# Predictions of a model fitted to DFT for known or invented materials (not simulated directly)

crystal & symmetry & case & theory & remark & result \\
\hline
anti-Th3P4-type Tb4Bi3 & - & (Bi_Tb + Tb_Bi) defect complex, charge: 0 & ML-r2SCAN & - & close anti-site pair energy 4.1 eV \\
Nd3Ga5TiO14 & P321 & - & ML-r2SCAN & - & effective mass of electrons 4 m_0 \\
Ba2Ca4Ge3B6S21 & P-42_1m & (201) surface plane, from the bulk band edges & ML-HSE06 & - & IP 6.4 eV \\
Hf7Si & C2/m & - & ML-PBEsol & - & shear modulus μ 56 GPa \\
ThRhCo & P-62m & (11-21) surface plane & ML-r2SCAN & - & r2SCAN-calculated hydrogen adsorption energy ΔE_H -0.8 eV \\
Sr5Si5O13 & P-1 & - & ML-r2SCAN+U & - & effective mass of electrons 1.5 m_0 \\
amorphous Ga71Ag19Zn10 oxide & - & - & ML-r2SCAN & a learned potential made the glass & total dielectric constant (electronic + ionic) 12 \\
ordered MnSn1.5Ge1.5Se2S2 & I-42d & - & ML-r2SCAN & without LO-TO splitting & ω_max(Γ) 301 1/cm \\
Nd2ScHfRe6Co2 & P1 & - & ML-r2SCAN & - & shear modulus μ 59 GPa \\
Sc2Zn3Ag2Pd & P-4m2 & - & ML-r2SCAN & - & ħω_p 4.7 eV \\
Sr16Mg8NbSi2Ag6 & P-6m2 & - & ML-r2SCAN & - & K_0 26 GPa \\
In2O3/SnO2-doped ZnO glass (12.4 mol% In2O3 and 9 mol% SnO2) & - & - & ML-r2SCAN+rVV10 & a learned potential made the glass & formation energy -1.6 eV atom⁻¹ \\
Sr2SnO4 & P42/ncm & interstitial H & an ML model of the study of a defect (r2SCAN, against HSE06's band edges) & further charges may be stable & defect formation energy for a midgap Fermi level, minimized over the allowed atomic chemical potentials 0.4 eV \\
Hf5Zr2NbZn2W4 & I4/mmm & (001) surface plane & ML-r2SCAN & - & surface energy 1.5 J/m2 \\
Na4Zr3ScS8 & R-3m & - & ML-r2SCAN & - & estimated bandgap 0.0 eV \\
Cs2NpO4(O2) & Immm & - & ML-HSE06 & - & high-frequency dielectric constant 2.9 \\